Machine-learning estimates for materials that may not exist (not first-principles results)

monoclinic Mn1 Te5 Zn4 (010) surface [Cm], from the bulk band edges; ML-r2SCAN+rVV10; ionization potential: 5.42 eV
tetragonal Be5 Po1 Te4 (101) surface [I-4m2], from the bulk band edges; ML-r2SCAN+rVV10; ionization potential: 5.19 eV